ML-r2SCAN+rVV10 predicts that LaYAlOx glass (La:Y:Al = 42:30:28) (remark: a learned potential made the glass) has a per-atom formation energy of -3.6 eV/atom.
ML-r²SCAN gives TiB on Ge(110) an interfacial energy per unit area (γ_int) of 1.2 J/m².
ML-r2SCAN+rVV10 gives amorphous Sb40Zn35Zr25 oxide (remark: a learned potential made the glass) a density of 5.8 g cm⁻³.
ML-r2SCAN+rVV10 with HSE06 band edges predicts that a Li_Mg center in Y2MgSe4 spinel (remark: further charges may be stable) has an E(0/+) - E_VBM of 0.1 eV.
ML-r2SCAN+rVV10 gives Te0.74Ge0.2In0.06 glass (remark: a learned potential made the glass) a per-atom formation energy of 0.0 eV/atom.
ML-r2SCAN+rVV10 predicts that amorphous Ge15As7Se56S22 (remark: a learned potential made the glass) has an E of 12 GPa.
ML-r2SCAN with HSE06's shift predicts that Sn0.65Si0.23W0.12O2.12 glass (remark: a learned potential made the glass; this method failed a lab check) has an estimated optical band gap E_g from the Tauc plot of 3.4 eV.
ML-r²SCAN predicts that GaSiF7 in P21 (at 300 K) has a κ_lat without phonon-isotope scattering of 4 W/mK.
ML-r²SCAN predicts that tetragonal Nb2MoCu in P4/mmm, tetragonal has a shear modulus G of 57 GPa.
ML-r²SCAN predicts that amorphous Zr78Pb22 (remark: a learned potential made the glass) has a per-atom formation energy of -0.1 eV/atom.
ML-r2SCAN+rVV10 predicts that amorphous Si36As64 (remark: a learned potential made the glass) has a per-atom formation energy of 0.0 eV/atom.
ML-r2SCAN+rVV10 predicts that a two-layer Zr2SiAsTe2 slab (remark: this method failed a lab check) has a work of separation of 0.41 J/m².